Q: What does ML-r²SCAN give for La2CoAu3Al4 (P-4m2, No. 115)?
A: The elastic constant C13 is 81 GPa.

Q: What does ML-r²SCAN give for LaPdInGa2 (P4/nmm)?
A: The elastic constant C13 is 72 GPa.

Task: estimate the ML-r²SCAN result for Th2SrMg (Cmmm, No. 65).
Answer: elastic constant C13 20 GPa

Q: What does ML-r²SCAN give for ScCr2MgN (P4/mmm, No. 123)?
A: The elastic constant C13 is 49 GPa.